Neural-network predictions for real and hypothetical materials (not simulated directly):

Task: estimate the ML-HSE06 result for N on S's site in Cu2AlGaS4 (P63/m) (remark: further charges may be stable).
Answer: charge-state transition level (0/−) under the CBM 1.87 eV

Task: estimate the ML-r2SCAN result for Ta2AgAl3 (P6_3/mmc).
Answer: interband ε_2 at 1.25 eV 29.9

Task: estimate the ML-r2SCAN result for Sr2PtAgIn4 (Amm2).
Answer: DOS at the Fermi level 0.388 per eV per atom

Q: What does ML-r2SCAN give for Co3NiCu8 (P3m1)?
A: The σ_abs/V for a small spherical nanoparticle in water at λ = 700–1350 nm is 3.47 μm²/μm³.

Q: What does ML-r2SCAN+rVV10 give for C4H6MgO6 (P2_1/c)?
A: The phonon free energy at 50 K is 187.3 meV per atom.

Q: What does ML-r2SCAN give for CaSi6SnPt4 (Pm-3m)?
A: The Poisson ratio is 0.378.

Task: estimate the ML-r2SCAN result for Pd6InSb2 (P-62m).
Answer: E-modulus 102 GPa

Task: estimate the ML-r2SCAN result for Ir3CuBe4 (Im-3m).
Answer: density ρ 13.2 g/cc